Surrogate-model predictions

| compound | space group | system | functional | remark | result |
|---|---|---|---|---|---|
| β-Si3N4 | P63/m | La on the Si sublattice and Si substituting for N on neighbouring sites | ML-predicted HSE06 | shallow levels aren't counted | position of the +3/+2 level above the VBM 1.07 eV |
| wurtzite GaN | - | complex of La substituting for Ga and Li in place of one Ga atom | estimated HSE06 | shallow levels aren't counted | +1/0 thermodynamic level (from VBM) 0.84 eV |
| monoclinic HfO2 | - | interstitial Li atom and the F_O substitutional defect side by side | ML-predicted HSE06 | shallow levels aren't counted | transition level above valence band (0/-2) 5.61 eV |
| Hf0.5Zr0.5O2 in hafnia's polar orthorhombic form, with Hf and Zr in alternate (001) planes | - | nearest-neighbour configuration of substitutional Ti on the Zr site and Sc substituting for Hf | surrogate HSE06 | shallow levels aren't counted | +1/0 charge-state transition energy above the VBM 0.62 eV |
| 4H-SiC | P63mc | vacancy on the C sublattice paired with a single Cr interstitial at nearest-neighbour distance | surrogate HSE06 | shallow levels aren't counted | thermodynamic +1/0 level above the valence band 1.56 eV |
| diamond cubic Si | - | Ti_Si substitutional defect paired with substitutional S on the Si site at nearest-neighbour distance | ML-HSE06 | shallow levels aren't counted | ε(+2/+1) above the valence band maximum 0.45 eV |
| rutile SnO2 | P42/mnm | Br replacing an O atom next to S on the O site | estimated HSE06 | shallow levels aren't counted | thermodynamic charge transition level (+7/+5) from the valence band 0.31 eV |
| α-Al2O3 | R-3c | Ag on Al's site next to Ga on O's site | ML-predicted HSE06 | shallow levels aren't counted | thermodynamic -2/-3 level above the valence band 5.39 eV |
| zinc-blende GaAs | - | Ge on Ga's site next to interstitial Cr | estimated HSE06 | shallow levels aren't counted | ε(+2/+1) − E_V 0.6 eV |
| 2H-MoS2 | P63/mmc | first-neighbour pair formed by substitutional P on the Mo site and a single Nb atom replacing Mo | ML-HSE06 | shallow levels aren't counted | position of the -1/-2 level above the VBM 0.7 eV |
| monoclinic ZrO2 | - | complex of Si in place of one O atom and the Zr vacancy | estimated HSE06 | shallow levels aren't counted | thermodynamic +4/+2 level above the valence band 2.22 eV |
| bixbyite Y2O3 | - | Ge on Y's site next to Sr on Y's site | ML-predicted HSE06 | shallow levels aren't counted | -3/-4 thermodynamic level (from VBM) 5.63 eV |
| crystalline InGaZnO4, with Ga and Zn ordered in rows | - | nearest-neighbour pair of a single Zr atom replacing Ga and a vacancy left by a missing Zn atom | ML-HSE06 | shallow levels aren't counted | +1/0 thermodynamic level (from VBM) 0.82 eV |
| wurtzite BeO | - | complex of Te replacing an O atom and a Li atom at an interstitial site | estimated HSE06 | shallow levels aren't counted | +4/+3 level relative to the VBM 0.04 eV |
| bixbyite In2O3 | - | N_O substitutional defect as a nearest neighbour of Sc occupying one In site | ML-HSE06 | shallow levels aren't counted | transition level above valence band (+1/0) 1.82 eV |
| beta-Ga2O3 | C2/m | interstitial Ga next to interstitial Ni | ML-predicted HSE06 | shallow levels aren't counted | thermodynamic charge transition level (+3/+1) from the valence band 3.52 eV |
| bulk hexagonal BN | - | complex of substitutional carbon on the boron sublattice and chlorine in place of one nitrogen atom | surrogate HSE06 | shallow levels aren't counted | +3/+2 ionization level above the VBM 1.18 eV |
| diamond (C) | - | substitutional N on the C sublattice paired with Se at a C site | ML-HSE06 | shallow levels aren't counted | +2/+1 level relative to the VBM 0.68 eV |
| zinc-blende GaP | F-43m | substitutional Mg on the Ga sublattice beside F replacing a P atom | ML-HSE06 | shallow levels aren't counted | E(+1/0) − E_VBM 1.27 eV |
| bixbyite Sc2O3 | - | one Ga atom in place of a host O atom next to Mg on the Sc sublattice | ML-HSE06 | shallow levels aren't counted | position of the +2/0 level above the VBM 3.18 eV |
| tetragonal SrTiO3 | - | P_O-Si_Sr pair | surrogate HSE06 | shallow levels aren't counted | (+3/+1) level measured from the valence band maximum 2.15 eV |
| alpha-quartz SiO2 | P3221 | As-on-O substitution next to a vacancy left by a missing O atom | surrogate HSE06 | shallow levels aren't counted | transition level for +3/+2 relative to the VBM 0.44 eV |